Crystal	Space group	Method	Result
hexagonal Ca₅Ta₄Ti₆	P6₃/mmc	ML-DFT-r2SCAN	resistivity times mean free path along best axis 22.4 ×10⁻¹⁶ Ω m²
rhombohedral La₉In₅S₂₁	R3	ML-r2SCAN shifted to the HSE06 gap	direct absorption at 589 nm 0.0 per μm